{"compound": "copper(001) bonded to lanthanum indate (100)", "method": "ML-r²SCAN+rVV10 with HSE06 band edges", "φ_Bn [eV]": 1.48}
{"compound": "Mg2TlGe2P5", "space_group": "P21", "method": "ML-DFT-HSE06", "predicted band gap [eV]": 1.86}
{"compound": "Zr2Nb3Ni3Bi", "space_group": "Cmcm", "method": "ML-r²SCAN+rVV10", "predicted band gap [eV]": 0.00}
{"compound": "Pbam Ru5Si3(010) on P4/nmm HfSiS(001)", "method": "ML-r²SCAN+rVV10", "remark": "this method failed a lab check", "work of separation [J m-2]": 1.48}
{"compound": "CaYAl6", "space_group": "Pmm2", "system": "neutral vacant Y site (Va_Y), in the yttrium-rich limit", "method": "ML-DFT-r2SCAN", "defect formation enthalpy ΔH_f [eV]": 3.01}
{"compound": "Ra(OH)At", "space_group": "Pnma", "system": "(110) surface, from the bulk band edges", "method": "ML-r²SCAN+rVV10", "ionization potential [eV]": 5.61}
{"compound": "LaMg2In3", "space_group": "P63/mmc", "method": "ML-DFT-r2SCAN", "E_f [eV per atom]": -0.36}
{"compound": "Y5Sn3 contact on gallium arsenide (100)", "method": "ML-DFT-r2SCAN", "areal energy density of the interface [J m-2]": -0.95}